Estimates from a network trained on simulations (not calculations)

With ML-r2SCAN+rVV10, we obtain for ScF3(110) (Pm-3m) deposited on TaBO4(100) (I41/amd) a minimum atom–atom distance between film and substrate of 1.96 Å. Calculations on GaP(110) (F-43m) deposited on AlPO4(10-10) (P3121) with ML-r2SCAN+rVV10 yield a minimum atom–atom distance between film and substrate of 1.92 Å.